Machine-learning estimates, not calculations

- monoclinic HfO2, Mo on Hf's site next to Y on Hf's site: ML-estimated HSE06 complex binding energy, Mo_Hf(0) + Y_Hf(-1) → Mo_Hf–Y_Hf(-1) 0.06 eV
- bixbyite In2O3 (Ia-3), one In atom in place of a host O atom with the Cr_i defect as its nearest neighbour: estimated HSE06 (remark: shallow levels aren't counted) transition level below conduction band (+5/+2) 1.47 eV
- 3C-SiC (F-43m), antimony in place of one carbon atom next to antimony in place of one silicon atom: ML-predicted HSE06 binding energy (positive if they attract) (Sb_C(+1) + Sb_Si(+1) → Sb_C–Sb_Si(+2)) -0.9 eV
- monoclinic ZrO2, scandium substituting for zirconium next to an oxygen atom at an interstitial site: estimated HSE06 binding energy (positive if they attract) (Sc_Zr(-1) + O_i(-2) → Sc_Zr–O_i(-3)) -0.22 eV
- θ-Al2O3, Re at an Al site next to substitutional Ta on the Al sublattice: ML-HSE06 (remark: shallow levels aren't counted) -1/-2 charge-state transition energy above the VBM 6.43 eV
- diamond cubic Si (Fd-3m), complex of an extra Na atom between lattice sites and substitutional Pd on the Si site at nearest-neighbour separation: estimated HSE06 reaction energy gain for Pd_Si(-1) + Na_i(+1) + e⁻ → Pd_Si–Na_i(-1) 0.78 eV
- wurtzite AlN, Sn on Al's site next to a vacancy of N: estimated HSE06 binding energy (positive if they attract) (between neutral defects) 3.15 eV
- wurtzite GaN (P63mc), P on N's site next to interstitial vanadium (V, which isn't a vacancy): ML-predicted HSE (remark: shallow levels aren't counted) E(2+/+) - E_VBM 2.08 eV